Calculated results with some random noise added

[approximate HSE] 4H-silicon carbide in P6₃mc, C-Al pair (Cᵢ–Al_Si): Eb ((Al_Si–Cᵢ) (q = -2) formed from Al_Si (q = -1) + Cᵢ (q = -1), > 0 is attractive) = -0.43 eV
[approximate HSE] monoclinic hafnium dioxide in P2₁/c, F-Sn pair (Fᵢ–Sn_Hf) (remark: Sn_Hf–F_i can rearrange into a lower defect; F_i can rearrange into a lower defect): Eb ((Sn_Hf–Fᵢ) (q = -3) formed from Sn_Hf (q = -2) + Fᵢ (q = -1), > 0 is attractive) = 0.03 eV
[approximate HSE] bixbyite indium sesquioxide in Ia3̄, vacancy-Zr pair (V_O–Zr_In): Eb ((Zr_In–V_O) (q = +2) formed from Zr_In (q = +1) + V_O (q = +1), > 0 is attractive) = -0.69 eV
[approximate HSE] α-aluminium oxide, H-Ge pair (Hᵢ–Ge_Al): Eb (neutral defects, > 0 is attractive) = 2.37 eV
[approximate HSE] wurtzite gallium(III) nitride, vacancy-Al pair (V_Ga–Al_Ga): Eb ((Al_Ga–V_Ga) (q = +1) formed from Al_Ga (q = 0) + V_Ga (q = +1), > 0 is attractive) = 0.04 eV
[approximate HSE] alpha-quartz silicon dioxide, vacancy-F pair (V_O–F_O) (remark: the host may rearrange around F_O(0)): Eb ((F_O–V_O) (q = 0) formed from F_O (q = 0) + V_O (q = 0), > 0 is attractive) = 0.48 eV
[approximate HSE] monoclinic ZrO2 in P21/c, Ge on Zr's site next to Sc on Zr's site: Eb ((Ge_Zr–Sc_Zr) (q = -3) formed from Ge_Zr (q = -2) + Sc_Zr (q = -1), > 0 is attractive) = -0.26 eV